Estimated by a model fitted to DFT

formula; theory; remark; work of separation [J/m²]
Rh (100) grown on CaAg (001); ML-estimated r²SCAN+rVV10; -; 3.3
Im-3m Ra(110) on Cmc21 Y3GaO6(110); ML-estimated r²SCAN+rVV10; this method failed a lab check: work of separation; 0.8
Ti₃AlN (110) grown on ScPt (111); ML-estimated r²SCAN+rVV10; -; 4.1
Pb-terminated PbTiO₃ (100)–NiAl (110) interface; ML-estimated r²SCAN+rVV10; this method failed a lab check: a work of adhesion's change between two substrates; 1.1
ZrAl₃ (101) grown on ZrRu (100); ML-estimated r²SCAN+rVV10; -; 5
I-42d SiO2(001) on Fm-3m SrSe(100); ML-estimated r²SCAN+rVV10; -; 1.1
InTe (111) grown on Ba₅Ta₄O₁₅ (0001); ML-estimated r²SCAN+rVV10; this method failed a lab check: work of separation; 0.4
TiB (001) grown on Cu₂CdGeTe₄ (110); ML-estimated r²SCAN+rVV10; this method failed a lab check: work of separation; 2.7
BaBr₂ (100) grown on Ca₂V₂O₇ (100); ML-estimated r²SCAN+rVV10; -; 0.7
Pt (111) grown on tetragonal GeO₂ (100); ML-estimated r²SCAN+rVV10; this method failed a lab check: work of separation; 0.7
Fm-3m Rh2P(100) on Im-3m Ir3Ge7(100); ML-estimated r²SCAN+rVV10; -; 4
Pn-3m Ag2O(110) on F-43m AlAs(110); ML-estimated r²SCAN+rVV10; -; 2.2
PtCoO₂ (011̄2) grown on ZnSe (110); ML-estimated r²SCAN+rVV10; this method failed a lab check: work of separation; 0.7
Pt₂Si₃ (101̄0) grown on SrZnF₄ (001); ML-estimated r²SCAN+rVV10; this method failed a lab check: work of separation; 0.6
Ir₂P (111) grown on cubic ZnS (111)A; ML-estimated r²SCAN+rVV10; this method failed a lab check: work of separation; 1.6
Im-3m Cr(100) on P42/mnm GeO2(100); ML-estimated r²SCAN+rVV10; this method failed a lab check: work of separation; 4